| compound | space group | case | functional | remark | (1-/0) acceptor level above the valence band [eV] |
|---|---|---|---|---|---|
| tetragonal Be3GeP2Te2 | P-4m2, no. 115 | V(Ge) | ML-DFT-HSE06 | further charges may be stable | 0.82 |
| orthorhombic Ag3TaSe2S2 | Cmm2, no. 35 | N(S) | ML-DD-RSH-CAM | further charges may be stable | 1.14 |
| orthorhombic YGaO3 | Pnma, no. 62 | N(O) | ML-DFT-HSE06 | further charges may be stable | 2.32 |
| CuP2Se | Pbca | Sb on Se's site | ML-DFT-HSE06 | further charges may be stable | 0.60 |
| orthorhombic PtGeSe | Pca21, no. 29 | N(Se) | ML-DFT-HSE06 | further charges may be stable | 0.46 |
| monoclinic Cs3Y(PO4)2 | P21, no. 4 | Zr(Y) | ML-r2SCAN with HSE06 band edges | further charges may be stable | 6.20 |
| triclinic Tl2SiS3 | P-1, no. 2 | Pb(Tl) | ML-DFT-HSE06 | further charges may be stable | 2.37 |
| rhombohedral Ba6SrZr(BO3)6 | R-3, no. 148 | V(O) | ML-DD-RSH-CAM | further charges may be stable | 6.91 |